compound & space group & system & theory & remark & result \\
\hline
amorphous NTiO3 on GaN & - & - & ML-r2SCAN with hybrid band edges & a learned potential made the glass; this method failed a lab check & electron injection barrier 0.71 eV \\
cubic CdS(110)/monoclinic Cu₂GeS₃(010) stack & - & - & ML-r2SCAN+rVV10 with HSE06 band edges & - & VBO (CdS relative to Cu₂GeS₃) -1.23 eV \\
Ti3Mg3Pt2 & P-62m & (11-22) surface & ML-r2SCAN & - & surface energy 1.45 J/m^2 \\
Co2HfO6 & P-31m & - & ML-r2SCAN+D4 & - & bulk modulus 248 GPa \\
K3SbO & P-1 & - & ML-r2SCAN+rVV10 & - & shear elastic modulus 7.9 GPa \\
Na4Nb2In3Ga9Se21 & P63mc & at 300 K & ML-r2SCAN+rVV10 & - & k_L (no isotope scattering) 1.40 W/(m K) \\
Y4Si3S12 & P21/c & interstitial S & ML-HSE06 & further charges may be stable & trap level E_t − E_v (0/-1) 2.26 eV \\
amorphous Se88Ti8Ta4 oxide & - & - & ML-r2SCAN & a learned potential made the glass & predicted electronic gap counting tail states 2.87 eV \\